intermetallic RuCo$_2$Sn$_3$ in Cmmm, orthorhombic, (001) slab / ML-RPBE / RPBE adsorption energy of CO: -1.8 eV
LaCuIn2 in I4/mmm, (102) surface / ML-RPBE / ΔE_N (RPBE): -0.4 eV
Ba2Rh4Si5 in Cmcm, (130) surface / ML-RPBE / ΔE_O (RPBE): -1.3 eV
intermetallic Nb$_2$Ga$_2$NiIr$_3$ in Imm2, orthorhombic, (031) slab / ML-r2SCAN / DFT-r2SCAN adsorption energy of atomic nitrogen: -1.3 eV